Within ML-r2SCAN+U and HSE06, Gd2O2F3 (Cc) is found to have a maximum shear piezoelectric response d_shear of 12.1 pC/N.
Within ML-r2SCAN meta-GGA, BaCaO2 (P3121) is found to have a maximum shear piezoelectric response d_shear of 26.7 pC/N.
Within ML-r2SCAN meta-GGA, RaZrO3 (R3m) is found to have a maximum shear piezoelectric response d_shear of 31.2 pC/N.
Within ML-r2SCAN meta-GGA, Al7YN8 (Cm) is found to have a maximum shear piezoelectric response d_shear of 12.5 pC/N.